Surrogate-model predictions

ML-predicted r2SCAN+rVV10 gives hexagonal NbN(10-10) on a ScAlN2(110) [wurtzite (10-10)] substrate (remark: this method failed a lab check: work of separation) a work of separation per unit area of 1.55 J/m2.

ML-predicted r2SCAN+rVV10 gives Ba3Nb2O8(01-12) on a SrAs(10-10) substrate a work of separation per unit area of 1.12 J/m2.

ML-predicted r2SCAN+rVV10 predicts that LiPd(10-10) on a NbO(100) substrate has a work of separation per unit area of 3.45 J/m2.

ML-predicted r2SCAN+rVV10 predicts that TaRu(111) on a Tl(0001) substrate has a work of separation per unit area of 2.3 J/m2.

ML-predicted r2SCAN+rVV10 predicts that TiAl3(001) on a Fe3Si(110) substrate has a work of separation per unit area of 3.73 J/m2.

ML-predicted r2SCAN+rVV10 gives R-3m LiCoO2(10-14) on P-42m AgIn5Se8(001) a work of separation per unit area of 0.54 J/m2.

ML-predicted r2SCAN+rVV10 gives Ti3O(0001) on a Mo(110) substrate a work of separation per unit area of 5.55 J/m2.

ML-predicted r2SCAN+rVV10 predicts that tetragonal BaTiO3(100) on a Bi2O2Se(103) substrate has a work of separation per unit area of 1.17 J/m2.

ML-predicted r2SCAN+rVV10 gives YNi2(110) on a CuAu3(110) substrate a work of separation per unit area of 3.56 J/m2.

ML-predicted r2SCAN+rVV10 gives BaPd(010) on a CaTiO3(001) substrate (remark: this method failed a lab check: work of separation) a work of separation per unit area of 0.8 J/m2.

ML-predicted r2SCAN+rVV10 gives P42/mnm Ti2N(110) on P21/m Ir4Si5(100) a work of separation per unit area of 4.31 J/m2.

ML-predicted r2SCAN+rVV10 gives LiPd(10-10) on a ZrS2(0001) substrate (remark: this method failed a lab check: work of separation) a work of separation per unit area of 1.43 J/m2.

ML-predicted r2SCAN+rVV10 predicts that Ni3Sn4(20-1) on a Sn(101) substrate has a work of separation per unit area of 1.94 J/m2.

ML-predicted r2SCAN+rVV10 predicts that ZrGe(001) on a trigonal La2O3(0001) substrate (remark: this method failed a lab check: work of separation) has a work of separation per unit area of 1.66 J/m2.

ML-predicted r2SCAN+rVV10 predicts that Fd-3m NdPt2(110) on Fm-3m AgBr(100) (remark: this method failed a lab check: work of separation) has a work of separation per unit area of 1.52 J/m2.

ML-predicted r2SCAN+rVV10 gives Im-3m V(111) on Pnma SrCaGe(001) (remark: this method failed a lab check: work of separation) a work of separation per unit area of 1.84 J/m2.

ML-predicted r2SCAN+rVV10 predicts that MoP(10-11) on a TiO(201) substrate has a work of separation per unit area of 2.75 J/m2.

ML-predicted r2SCAN+rVV10 gives Pm-3m TmIn3(110) on I41md TaP(001) a work of separation per unit area of 3.36 J/m2.

ML-predicted r2SCAN+rVV10 predicts that Mg(10-11) on a CoAl(110) substrate has a work of separation per unit area of 2.44 J/m2.

ML-predicted r2SCAN+rVV10 predicts that Pt3Ge2(100) on a Mo3Ga(110) substrate has a work of separation per unit area of 4.06 J/m2.

ML-predicted r2SCAN+rVV10 gives Li(110) on LiYF4(101) (scheelite structure) (remark: this method failed a lab check: a work of adhesion's change between two substrates) an interface separation energy of 0.73 J/m2.

ML-predicted r2SCAN+rVV10 gives HfSiO4(110) on a CrN(100) substrate a work of separation per unit area of 1.32 J/m2.

ML-predicted r2SCAN+rVV10 predicts that Fm-3m TiN(100) on Fm-3m Ag(110) has a work of separation per unit area of 1.28 J/m2.

ML-predicted r2SCAN+rVV10 gives PdAs2(110) on a Pr2O2Te(103) substrate (remark: this method failed a lab check: work of separation) a work of separation per unit area of 0.88 J/m2.

ML-predicted r2SCAN+rVV10 gives Nb2C(100) on a MgBe2N2(0001) substrate (remark: this method failed a lab check: work of separation) a work of separation per unit area of 1.83 J/m2.

ML-predicted r2SCAN+rVV10 predicts that P4/mbm Hf3Si2(100) on Pm-3m BaNbO3(100) has a work of separation per unit area of 2.36 J/m2.

ML-predicted r2SCAN+rVV10 predicts that Im-3m Ta(100) on Pm-3m YMg(100) has a work of separation per unit area of 2.58 J/m2.

ML-predicted r2SCAN+rVV10 gives V2GaC(10-10) on a SnO2(100) substrate (remark: this method failed a lab check: work of separation) a work of separation per unit area of 1.65 J/m2.

ML-predicted r2SCAN+rVV10 predicts that Be(0001) on a LaSF(001) substrate (remark: this method failed a lab check: work of separation) has a work of separation per unit area of 0.7 J/m2.

ML-predicted r2SCAN+rVV10 predicts that ScTe(10-10) on a Bi(0001) substrate has a work of separation per unit area of 0.32 J/m2.

ML-predicted r2SCAN+rVV10 gives Zr(0001) on a LiC(011) substrate (remark: this method failed a lab check: work of separation) a work of separation per unit area of 1.85 J/m2.

ML-predicted r2SCAN+rVV10 predicts that Fm-3m Co2MnAl(100) on Pbam Ru5Si3(100) has a work of separation per unit area of 4.65 J/m2.